Estimated by a model fitted to DFT

Task: estimate the estimated HSE06 result for Sn_Al-Ge_Al in alpha-alumina (R-3c).
Answer: E_b (neutral pair from neutral constituents, positive means attraction) 1.45 eV

Task: estimate the ML-HSE06 result for Sb_Si-La_Si in HfSiO4 (hafnium silicate) (I4_1/amd).
Answer: E_b ((La_Si–Sb_Si)[2-] formed from La_Si[-] + Sb_Si[-], positive means attraction) -0.06 eV

Task: estimate the ML-estimated HSE06 result for Mo on In's site next to Nb on In's site in bixbyite In2O3 (Ia-3).
Answer: E_b (Fermi energy at the conduction band edge, positive means attraction) -0.54 eV

Q: What does ML-HSE06 give for Zn_Y-Ga_Y in cubic yttrium oxide?
A: The E_b ((Ga_Y–Zn_Y)[3-] formed from Ga_Y[2-] + Zn_Y[-], positive means attraction) is 0 eV.

Task: estimate the ML-predicted HSE06 result for V_Zn-Si_Zn in InGaZnO4 (IGZO) (P2/m) (an ordered alloy).
Answer: E_b (Fermi energy at the valence band edge, positive means attraction) -0.6 eV

Q: What does ML-HSE06 give for V_In-As_In in cubic indium phosphide (F-43m)?
A: The E_b (Fermi energy at the conduction band edge, positive means attraction) is 0.64 eV.

Task: estimate the estimated HSE06 result for V_Ga-Ga_P in cubic gallium phosphide.
Answer: E_b ((Ga_P–V_Ga)[2+] formed from Ga_P[+] + V_Ga[0] + h⁺, positive means attraction) 2.7 eV

Q: What does ML-predicted HSE06 give for Na_Ge-C_O in rutile germanium dioxide (P4_2/mnm)?
A: The E_b ((C_O–Na_Ge)[-] formed from C_O[2+] + Na_Ge[3-], positive means attraction) is 3.61 eV.

Q: What does ML-HSE06 give for N_C-Fe_Si in 4H-silicon carbide?
A: The E_b (Fermi energy at the conduction band edge, positive means attraction) is 1.89 eV.

Q: What does ML-predicted HSE06 give for Mg_Hf-Be_Hf in baddeleyite-type hafnium oxide?
A: The E_b (neutral pair from neutral constituents, positive means attraction) is 1.46 eV.

Task: estimate the estimated HSE06 result for La_Ga-C_Ga in monoclinic gallium oxide.
Answer: E_b (neutral pair from neutral constituents, positive means attraction) 0.7 eV

Task: estimate the ML-estimated HSE06 result for Na_i-P_Si in c-silicon.
Answer: E_b ((P_Si–Na_i)[2+] formed from P_Si[+] + Na_i[+], positive means attraction) -0.54 eV

Q: What does estimated HSE06 give for N_O-F_O in ceria (CeO2)?
A: The E_b ((F_O–N_O)[3+] formed from F_O[+] + N_O[2+], positive means attraction) is -0.13 eV.

Task: estimate the ML-HSE06 result for F_i-Hf_Mo in 2H-molybdenum disulfide (P6_3/mmc).
Answer: E_b (neutral pair from neutral constituents, positive means attraction) 0.5 eV

Q: What does surrogate HSE06 give for Ta_Zr-Li_Zr in baddeleyite (zirconia)?
A: The E_b ((Li_Zr–Ta_Zr)[2+] formed from Li_Zr[+] + Ta_Zr[+], positive means attraction) is 0.02 eV.

Q: What does ML-predicted HSE06 give for Mn_B-Ag_B in c-boron arsenide?
A: The E_b ((Ag_B–Mn_B)[-] formed from Ag_B[-] + Mn_B[0], positive means attraction) is 0.29 eV.

Q: What does ML-estimated HSE06 give for Cl_i-V_N in wurtzite gallium nitride?
A: The E_b ((V_N–Cl_i)[0] formed from V_N[+] + Cl_i[-], positive means attraction) is 2.24 eV.

Q: What does ML-predicted HSE06 give for F_O-Ca_Be in wurtzite beryllium oxide?
A: The E_b (neutral pair from neutral constituents, positive means attraction) is 1.3 eV.

Task: estimate the estimated HSE06 result for a defect pair of vanadium in an interstitial position and a substitutional C impurity at the Si site in α-quartz silica (P3_221).
Answer: E_b ((C_Si–vanadium_i)[+] formed from C_Si[0] + vanadium_i[+], positive means attraction) 1.3 eV

Q: What does surrogate HSE06 give for C_O-Ag_Sn in rutile tin dioxide?
A: The E_b (Fermi energy at the valence band edge, positive means attraction) is 3.5 eV.

Q: What does ML-predicted HSE06 give for Fe_Al-As_N in wurtzite aluminum nitride?
A: The E_b ((As_N–Fe_Al)[-] formed from As_N[0] + Fe_Al[-], positive means attraction) is 0.52 eV.

Task: estimate the ML-HSE06 result for P on W's site next to interstitial Be in 2H-WS2 (P63/mmc).
Answer: E_b (neutral pair from neutral constituents, positive means attraction) 1.8 eV

Task: estimate the ML-estimated HSE06 result for C_O-As_O in Si2N2O (disilicon dinitride oxide) (Cmc2_1).
Answer: E_b ((As_O–C_O)[3+] formed from As_O[2+] + C_O[+], positive means attraction) 1.31 eV

Q: What does estimated HSE06 give for F_N-As_N in c-boron nitride?
A: The E_b ((As_N–F_N)[2+] formed from As_N[0] + F_N[2+], positive means attraction) is 0.37 eV.

Q: What does estimated HSE06 give for O_As-Na_Ga in zinc-blende gallium arsenide?
A: The E_b (neutral pair from neutral constituents, positive means attraction) is 2.74 eV.

Task: estimate the ML-predicted HSE06 result for Be_i-Ga_Zn in zincite (zinc oxide).
Answer: E_b ((Ga_Zn–Be_i)[+] formed from Ga_Zn[+] + Be_i[2+] + 2 e⁻, positive means attraction) -0.72 eV

Q: What does ML-HSE06 give for Sc_Zr-Al_Hf in HfZrO4 (HZO) (Pc) (an ordered alloy)?
A: The E_b ((Al_Hf–Sc_Zr)[2-] formed from Al_Hf[-] + Sc_Zr[-], positive means attraction) is -0.07 eV.

Task: estimate the estimated HSE06 result for F_i-La_Ga in zinc-blende gallium antimonide (F-43m).
Answer: E_b (Fermi energy at mid-gap, positive means attraction) 0.38 eV

Q: What does ML-estimated HSE06 give for Ni_i-Zn_Ti in anatase (titanium dioxide)?
A: The E_b (Fermi level at the host's own trapped hole's level, positive means attraction) is 0.4 eV.

Q: What does ML-estimated HSE06 give for Na_i-La_Sc in cubic scandium oxide (Ia-3)?
A: The E_b ((La_Sc–Na_i)[-] formed from La_Sc[0] + Na_i[-], positive means attraction) is 0.54 eV.

Q: What does ML-predicted HSE06 give for a vacancy of N next to interstitial O in beta-Si3N4 (P63/m)?
A: The E_b ((V_N–O_i)[-] formed from V_N[+] + O_i[2-], positive means attraction) is 4.12 eV.

Task: estimate the estimated HSE06 result for Mn_i-Co_i in A-lanthanum oxide.
Answer: E_b ((Co_i–Mn_i)[-] formed from Co_i[0] + Mn_i[-], positive means attraction) 0.46 eV